| Compound | Space group | Method | N(EF) [per eV per atom] |
|---|---|---|---|
| Mg2NiGe4Pt2 | Cmmm | ML-r²SCAN | 0.303 |
| ZrLi2Mg3 | #191 | ML-r²SCAN | 0.496 |
| Sc3HfZr2 | #59 | ML-r²SCAN | 1.33 |
| Hf7ZrTi6Bi6As2 | R3 | ML-r²SCAN | 0.500 |
| Hf2PtZn3 | #99 | ML-r²SCAN | 0.388 |
| Ce3Sn | #221 | ML-r²SCAN | 1.43 |
| VPdCu2 | #123 | ML-r²SCAN | 0.522 |
| Ca3La2Ga2 | C2/m | ML-r²SCAN | 0.621 |
| Sc3Ru2Al9 | #71 | ML-r²SCAN | 0.344 |
| Pd4PtCu3 | #51 | ML-r²SCAN | 0.83 |
| La3Hf4Ga21Pd6Pt8 | #3 | ML-r²SCAN | 0.306 |
| Pd2SnSe3 | P-3m1 | ML-r²SCAN | 0.519 |
| Sc3La3Rh2 | P-62m | ML-r²SCAN | 1.06 |
| SrNiPdGa | #44 | ML-r²SCAN | 0.508 |
| Ti5Ca | #65 | ML-r²SCAN | 0.73 |
| CaPt6In4 | #174 | ML-r²SCAN | 0.364 |
| Ti4Mn3Ga15Pt6 | #6 | ML-r²SCAN | 0.377 |
| HfNb2Si6 | C222 | ML-r²SCAN | 0.235 |
| YAl2Rh3N6 | #187 | ML-r²SCAN | 0.325 |
| Y8Pd2Pt | #12 | ML-r²SCAN | 0.88 |
| NbNi3Pt4 | #139 | ML-r²SCAN | 0.76 |
| YNiAuSi2 | #119 | ML-r²SCAN | 0.367 |
| Tb5Pd2In4 | Pbam | ML-r²SCAN | 0.583 |
| Ba9Sr3Ag10As2 | P-3 | ML-r²SCAN | 0.491 |
| MoNi14Cu | #123 | ML-r²SCAN | 1.10 |
| AgFe2 | P3m1 | ML-r²SCAN | 0.565 |
| Zn3Ag | #129 | ML-r²SCAN | 0.231 |
| Ga2Ni3Sb | P63/mmc | ML-r²SCAN | 0.422 |
| Mg2Co4Te3Sb | P-4m2 | ML-r²SCAN | 0.400 |
| HfNbBAs | #186 | ML-r²SCAN | 0.462 |
| PaCo3B2 | P6/mmm | ML-r²SCAN | 0.406 |
| Sr3Pd2Ag4 | #12 | ML-r²SCAN | 0.334 |